Estimated by a model fitted to DFT

A nearest-neighbor pair of P substituting for O and Be substituting for Sn in rutile SnO2 was studied in ML-predicted HSE06, where its complex binding energy for total charge +3 equals 5.6 eV.
Ba on Hf's site next to La on Hf's site in monoclinic HfO2 (P21/c) was studied in ML-HSE06, where its pair binding energy for a Fermi level at the conduction band's bottom equals -0.08 eV.
Within ML-estimated HSE06, a N atom occupying a P site paired with W substituting for In in zinc-blende InP (remark: shallow levels aren't counted) is found to have a transition level for +2/+1 relative to the VBM of 0.46 eV.
Within surrogate HSE06, the C_O-Y_Ce complex in fluorite CeO2 (remark: shallow levels aren't counted) is found to have a thermodynamic -1/-2 level above the valence band of 2.84 eV.